All results below come from a machine-learned surrogate that estimates what the named method would give; none is a calculation or measurement. Some random noise has been added.

We report the ML-estimated HSE06 defect-pair binding energy (all species neutral, positive for attraction) for the 1NN complex of Mg substituting for In with the Ru interstitial in zinc-blende InP as 1.5 eV.
Within the ML-estimated HSE06 approximation, the defect-pair binding energy for substitutional Na on the Si site immediately neighbouring substitutional La on the Ge site in SiGe, ordered as zinc blende (the real alloy is random) (remark: all defects neutral) takes the value 3.2 eV.
The table lists the ML-estimated r2SCAN segregation energy (final minus initial energy as the dopant leaves the semiconductor interior for the best interface site) for an interstitial Co atom at the buried interface of HfGe-covered Si(111) (remark: an idealized interface) as -2.80 eV.
With ML-estimated HSE06, the pair binding energy (energy of the isolated neutral defects minus that of the neutral pair) for a complex of N at a site normally held by O and substitutional Sb on the Si site at nearest-neighbour separation in α-quartz SiO2 is about 5.5 eV.
[ML-estimated r2SCAN] The segregation energy (energy change on moving the dopant from inside the semiconductor to its most stable interface site) for one W atom in an interstitial position in the interfacial region of NiAs2/Ge(001) (remark: an idealized interface) is -2.9 eV.
ML-estimated r2SCAN energy of segregation (dopant at the optimal interface site minus dopant in the semiconductor) for the S_i defect at the interface of PtGe (MnP type) on Si(111) (remark: an idealized interface): -1.57 eV.
Property: defect-pair binding energy (all species neutral, positive for attraction); system: the nearest-neighbour configuration of substitutional Br on the Si site and one Sc atom in an interstitial position in SiGe (F-43m); ML-estimated HSE06 value: 2.4 eV.
Result for a single Ta interstitial at the interface that Si(111) forms with Y (hcp) (remark: an idealized interface), ML-estimated r2SCAN level, segregation energy: about -1.2 eV.
